# Properties predicted by machine learning for known or invented materials (not simulated directly)

Within ML-r²SCAN, Ca8LaRu6 intermetallic [R-3, rhombohedral] is found to have an imaginary permittivity ε″ at 633 nm of 16.6.

Within ML-r²SCAN+rVV10, the barium gallium uranium nitride Ba2GaUN [P2_1/m, monoclinic] is found to have an imaginary permittivity ε″ at 633 nm of 12.7.

Within ML-r²SCAN, Ca4Ti10Cu15Pd6 intermetallic [Cm, monoclinic] is found to have an imaginary permittivity ε″ at 633 nm of 18.2.

Sc3ZnAl2 intermetallic [P4/mmm, tetragonal] was studied in ML-r²SCAN, where its imaginary permittivity ε″ at 633 nm equals 27.3.

Within ML-r²SCAN, Hf2MgAl3 intermetallic [R-3m, rhombohedral] is found to have an imaginary permittivity ε″ at 633 nm of 29.2.

Ca8TaZn2CuAg4 [P6/mmm, hexagonal] was studied in ML-r²SCAN, where its imaginary permittivity ε″ at 633 nm equals 10.8.

TaZnGa intermetallic [P4/nmm, tetragonal] was studied in ML-r²SCAN, where its imaginary permittivity ε″ at 633 nm equals 23.0.

Within ML-r²SCAN, LaMg3Zn5In12Pd9 [P-1] is found to have an imaginary permittivity ε″ at 633 nm of 19.9.

Within ML-r²SCAN, AgMg3Ti2 [P-62m] is found to have an imaginary permittivity ε″ at 633 nm of 24.4.

Sc3Ni4Ga intermetallic [P4/mmm, tetragonal] was studied in ML-r²SCAN, where its imaginary permittivity ε″ at 633 nm equals 10.4.

ordered Mg0.5Zn4.5Mo [P4/mmm, tetragonal] was studied in ML-r²SCAN, where its imaginary permittivity ε″ at 633 nm equals 18.0.

Within ML-r²SCAN, YScIr intermetallic [P-62m, hexagonal] is found to have an imaginary permittivity ε″ at 633 nm of 15.8.